Properties predicted by machine learning.

Calculations on Al at the Si position in N24 Si7 Sn5 Zn12 in #1 with an ML model of the study of a defect (r2SCAN, against HSE06's band edges, with one trapped carrier's self-interaction removed) (remark: further charges may be stable) yield a defect's formation energy in mid-gap, under the growth that favours it of 0.47 eV.

With ML-r2SCAN+rVV10, we obtain for amorphous Hf0.84Nb0.12Al0.04O2.04 (remark: a learned potential made the glass) a density of 8.71 g/cm³.

Calculations on amorphous Si15Ge31Ga54 with ML-r2SCAN+D3 (remark: a learned potential made the glass) yield a predicted gap without tail states of 1.58 eV.

Calculations on the GaSb0.625As0.375/Al0.75In0.25As heterojunction, pseudomorphic on AlSb(110) with ML-HSE06 + SOC (remark: this method failed a lab check) yield an electron barrier from the first layer into the second of 0.30 eV.

With ML-r2SCAN+rVV10 with HSE06 band edges, we obtain for interstitial H in Ga4Sb3As in P-43m (in the growth that favours it most) (remark: further charges may be stable) a formation energy with Fermi level in mid gap of 1.88 eV.

Calculations on Ga2 Hf1 O5 in #63 with ML-r2SCAN yield an electronic permittivity of 3.84.

Calculations on amorphous B35Co60Ge5 with ML-r2SCAN (remark: a learned potential made the glass; the modulus is about 15% above a fully relaxed glass's) yield a Young's modulus of 204 GPa.

With ML-r2SCAN+U, we obtain for Ga1 O9 Pu1 Rb5 V1 in #19 a shear modulus of 18.2 GPa.

With ML-r2SCAN+rVV10 with HSE06 band edges, we obtain for a TmTl(100) (Pm-3m)/CdS(110) (F-43m) Schottky contact (remark: this method failed a lab check; 4f levels left out) an electron barrier of -0.08 eV.

Calculations on a (010) slab of Hf1 Si2 Zr1 in #31 with ML-r2SCAN yield a work function of 3.86 eV.

Calculations on Mg1 Ru3 Ti2 Y2 in #123 with ML-r2SCAN yield a bulk modulus of 99 GPa.

With ML-r2SCAN, we obtain for Ag1 Si1 Sr2 in #26 an energy of formation of -0.35 eV per atom.

With ML-r2SCAN+rVV10, we obtain for amorphous Ta0.45Ti0.22Mg0.19Bi0.14O1.965 (remark: a learned potential made the glass) a Young's modulus of 95 GPa.

With ML-r2SCAN+U, we obtain for AlSi2O4 in I-4 an energy of formation of -2.63 eV per atom.

Calculations on Pt21 Ru3 Ta1 Ti7 in #123 with ML-PBEsol yield an energy of formation of -0.78 eV per atom.

Calculations on amorphous La64Zr26Hf10 oxide with ML-r2SCAN with HSE06's shift (remark: a learned potential made the glass; this method failed a lab check) yield a predicted Tauc gap of 5.17 eV.